HfAlIn$_{3}$Sb$_{3}$Te$_{8}$ (Cc, No. 9)
functional: ML-r²SCAN+rVV10
CIE L*: 77

ZrTi$_{2}$TcGe (C2/m, No. 12)
functional: ML-r2SCAN meta-GGA
CIE L*: 79

ordered Mg$_{0.5}$Zn$_{2.5}$Zr$_{2}$ (I-43d, No. 220)
functional: ML-r2SCAN meta-GGA
CIE L*: 79

Yb$_{6}$Pa$_{9}$Cr$_{35}$Cu$_{6}$Pt$_{4}$ (P2, No. 3)
functional: ML-r2SCAN meta-GGA
CIE L*: 80

Rh$_{6}$Ga$_{2}$Si (Fm-3m, No. 225)
functional: ML-r2SCAN meta-GGA
CIE L*: 82

Hf$_{3}$MoC$_{4}$ (R-3m, No. 166)
functional: ML-r2SCAN meta-GGA
CIE L*: 71

V$_{2}$RuSi (Ama2, No. 40)
functional: ML-r2SCAN meta-GGA
CIE L*: 83

BaCuInSn$_{2}$ (Imm2, No. 44)
functional: ML-r2SCAN meta-GGA
CIE L*: 81

PdCoZn (Cm, No. 8)
functional: ML-r2SCAN meta-GGA
CIE L*: 82

Pd$_{2}$AuSn$_{4}$ (C2/m, No. 12)
functional: ML-r2SCAN meta-GGA
CIE L*: 86

Ba$_{2}$Y$_{2}$HfIn$_{5}$ (C2/m, No. 12)
functional: ML-r2SCAN meta-GGA
CIE L*: 79

TaAl5ZnGa2Au (P4/nmm)
functional: ML-r2SCAN meta-GGA
CIE L*: 83